Machine-learning estimates for known or invented materials

Within ML-r2SCAN meta-GGA, Y<sub>11</sub>Mg<sub>9</sub>Co<sub>4</sub> in Cmmm is found to have a predicted E<sub>g</sub> of 0.00 eV.
Within ML-r2SCAN meta-GGA, InCl<sub>3</sub>Sn<sub>4</sub> in P6<sub>3</sub>mc is found to have a predicted E<sub>g</sub> of 0.80 eV.
HgPd<sub>3</sub>F<sub>9</sub> in Cc was studied in ML-r2SCAN+U, where its predicted E<sub>g</sub> equals 0.53 eV.
C<sub>12</sub>H<sub>28</sub>O<sub>4</sub>P<sub>2</sub>S<sub>4</sub> in P-1 was studied in ML-r2SCAN+rVV10, where its predicted E<sub>g</sub> equals 3.63 eV.